Estimates for ideal, clean interfaces

CoSi(110)/CuGaSe2(101)
functional: estimated r2SCAN+rVV10
remark: this method failed a lab check: work of separation
interface separation energy: 1.4 J/m^2

cubic CsPbBr3(110)/BiInO3(010)
functional: estimated r2SCAN+rVV10
interface separation energy: 0.69 J/m^2

TaSi2(10−11)–Ru(0001) interface
functional: estimated r2SCAN+rVV10
remark: this method has passed no lab check, and failed one on pairs that react
work of interfacial separation per unit area: 4.55 J/m^2

ε-TaN-structured TaN(10−11)–Pd(001) interface
functional: estimated r2SCAN+rVV10
remark: this method has passed no lab check, and failed one on pairs that react
work of interfacial separation per unit area: 3.63 J/m^2

ScGe2(021)/VRh3(110)
functional: estimated r2SCAN+rVV10
interface separation energy: 4.44 J/m^2

Cmcm YGe(001) on I4/mcm TlInTe2(110)
functional: estimated r2SCAN+rVV10
remark: this method failed a lab check: work of separation
interface separation energy: 1.32 J/m^2

Pm-3m BaNbO3(100) on Pm-3m ScPd3(100)
functional: estimated r2SCAN+rVV10
interface separation energy: 2.5 J/m^2

monoclinic Al2O3(100)/Li2S(110)
functional: estimated r2SCAN+rVV10
interface separation energy: 0.69 J/m^2

Ti2GaN(0001)/In(001)
functional: estimated r2SCAN+rVV10
interface separation energy: 3.06 J/m^2

Ibam SiSe2(010) on Pnma SrZrO3(010)
functional: estimated r2SCAN+rVV10
interface separation energy: 0.38 J/m^2

Bi(0001)/ZrTe5(010)
functional: estimated r2SCAN+rVV10
interface separation energy: 0.31 J/m^2

HfGe2(010)/Ti5Si3(10-10)
functional: estimated r2SCAN+rVV10
interface separation energy: 3.77 J/m^2